Calculated results with some random noise added

approximate HSE06 gives the Ti_Hf-O_i pair in HfO2 (Pca21) a binding energy (positive if they attract) (Ti_Hf(-1) + O_i(-2) → Ti_Hf–O_i(-3)) of 0.1 eV.